Mo4TeH2(100) slab in Pbam | ML-DFT (r2SCAN) | work function φ 4.4 eV
cubic GaAs(110)/tetragonal Ba3TiS5(001) junction | ML-r²SCAN+rVV10 with HSE06 band edges | valence band offset E_v(GaAs) − E_v(Ba3TiS5) 0.6 eV
Co2Se2BrCl in Cm | ML-r²SCAN+rVV10 | formation energy per atom -0.5 eV per atom
BaZn2AlSi in I4mm | ML-DFT (r2SCAN) | B_0 59 GPa